A fitted model's guesses (not simulated directly).

[ML-r2SCAN+rVV10 shifted to the HSE06 gap] KPbNbS4 (space group Imma, #74): photovoltaic efficiency limit of a 0.5 μm film from direct optical transitions = 23.4 %
[ML-r2SCAN+rVV10 shifted to the HSE06 gap] C4H6ClLiB2 (space group Pca21): photovoltaic efficiency limit of a 0.5 μm film from direct optical transitions = 0.0 %